Approximate values: calculated results with some random noise added.

We report the approximate HSE binding energy Eb (energy cost of separating the pair) for Fermi level at the valence band maximum for the boron–vacancy pair in alpha-Ge as -0.70 eV.
Modelling In(101) on Si-ended La2SiO5(010) (X1 oxyorthosilicate structure) with approximate r2SCAN+rVV10 with HSE06 band edges, one finds that the electron Schottky barrier is about 1.88 eV.
Approximate HSE | lanthanum replacing aluminum next to lanthanum replacing aluminum in sapphire (Al2O3) | (0/-) defect level below the bottom of the conduction band | about 0.5 eV
Note on a substitutional zinc atom next to nickel in an interstitial position in diamond cubic Si (Fd-3m) (remark: at or just beyond a band edge in HSE06): (-/2-) defect level above the top of the valence band with approximate HSE is about 1.22 eV.
